Estimates, from a fitted model

Columns: ML-estimated static dielectric constant; ML-estimated elastic modulus [GPa]; ML-estimated heat of formation [eV/at.]; ML-estimated volume per atom V₀ [Å³]
PH₄BO₂: 4.17 20 -1.05 10.30
TmO₄N: 7.9 90 -1.77 11.66
Pb₀.₉Zn₀.₁TiO₃: 96 110 -2.52 12.83
CdSm₂O₄: 16.5 130 -3.05 15.46
Co₀.₉₅Mg₀.₀₅F₂: 5.7 90 -2.40 11.62
MnCaSb₂O₇ (P2₁/c, No. 14): 13.3 180 -2.12 12.10
Na₀.₀₀₇Al₀.₀₁₄Si₀.₇₉₀₄Ge₀.₁₉₇₆O₂: 5.1 90 -2.92 12.99
Nb₄Ca₄BaO₁₅: 46.6 170 -3.20 12.95
IrTa₂Ba₃O₉: 30.1 190 -2.96 13.85
SbAs₃O₆: 10.3 38 -1.38 16.01
AgCd₂NO₄ (Pbam, No. 55): 12.6 56 -0.72 13.46
HgDy₂S₄: 15.7 64 -1.73 24.7
Rb₂Te₃WBr₁₂: 9.7 15 -0.80 34.3
PbZr0.39Ti0.61O3: 315 110 -2.59 13.41
PrAuO3: 13.2 140 -2.02 14.49
Ca0.13Sr0.87MnO3: 50.1 200 -2.57 11.48
Ba₂HoNb₀.₉₄As₀.₀₆Tb₀.₀₁₈O₆.₀₄: 36.0 210 -3.41 14.95
Ga₂Sr₃O₆: 14.8 140 -2.77 13.99
Se₀.₉₂Te₀.₀₈: 13.7 29 0.02 27.6
Fe₂MgGe₂O₈ (Pnma, No. 62): 11.9 180 -2.04 11.20
Ba₂HoNb₀.₈Ta₀.₂Ce₀.₀₁₈O₆.₀₄: 38.6 210 -3.45 15.02
AlBaLaO₄: 18.9 140 -3.53 14.99
In₀.₉₂B₀.₀₈P (P6₃mc, No. 186): 13.3 90 -0.29 24.1
SrCa4Ta4O15: 36.8 200 -3.32 12.84